Values estimated by a neural network for real and hypothetical materials (not calculations)

## Rb2SnS3 (C2/m)
ML-DFT-HSE06 results
predicted E_g^dir: 3.36 eV

## La2CuAsS5 (Cmc21)
ML-DFT-r2SCAN results
predicted E_g^dir: 0.74 eV

## YSbF8 (P21/m)
ML-DFT-r2SCAN results
predicted E_g^dir: 4.74 eV

## SrMn2O(PO4)2 (C2)
ML-r2SCAN+U+rVV10 results
predicted E_g^dir: 1.49 eV

## Ba2NiMo2F14 (C2/c)
ML-DFT-HSE06 results
predicted E_g^dir: 2.45 eV

## C16H11N2OSb (P-1)
ML-r2SCAN+rVV10 results
predicted E_g^dir: 2.23 eV

## ordered Zn0.5Mg0.5Se (P4/mmm)
ML-DFT-HSE06 results
predicted E_g^dir: 1.70 eV

## Cs6MgZr3Mn5Te15 (C2/m)
ML-DFT-HSE06 results
predicted E_g^dir: 1.35 eV

## ZrSnF6 (Fm-3m)
ML-DFT-HSE06 results
predicted E_g^dir: 5.58 eV

## C3H4ScO5 (Pc)
ML-r2SCAN+U+rVV10 results
predicted E_g^dir: 4.89 eV

## Mg2PuO4 (Pbam)
ML-DFT-r2SCAN results
predicted E_g^dir: 1.18 eV

## BaSr2Cl6 (C2/m)
ML-r2SCAN+rVV10 results
predicted E_g^dir: 5.73 eV

## CaLa2O4 (I41/a)
ML-DFT-HSE06 results
predicted E_g^dir: 5.05 eV

## Lu3ScZn4O10 (P1)
ML-DFT-r2SCAN results
predicted E_g^dir: 2.66 eV

## RbK2NpCl6 (P21/c)
ML-DFT-HSE06 results
predicted E_g^dir: 3.85 eV

## CsAs2S3 (P212121)
ML-DFT-r2SCAN results
predicted E_g^dir: 2.17 eV

## NaLiSc2S4 (Cccm)
ML-DFT-HSE06 results
predicted E_g^dir: 2.43 eV

## Ag3AsSe3 (R3c)
ML-DFT-HSE06 results
predicted E_g^dir: 1.90 eV

## CsMn2O4 (Imma)
ML-DFT-HSE06 results
predicted E_g^dir: 2.26 eV

## BaCa3Se2S2 (I4/mmm)
ML-r2SCAN+rVV10 results
predicted E_g^dir: 2.46 eV

## Cs2BiWO4(AsO4) (Ibca)
ML-DFT-HSE06 results
predicted E_g^dir: 5.02 eV

## PdHgSe2 (P42/m)
ML-DFT-HSE06 results
predicted E_g^dir: 1.41 eV

## Rb8As2Te (Immm)
ML-r2SCAN+rVV10 results
predicted E_g^dir: 0.69 eV

## RbMg4P3 (P4/mmm)
ML-DFT-HSE06 results
predicted E_g^dir: 2.24 eV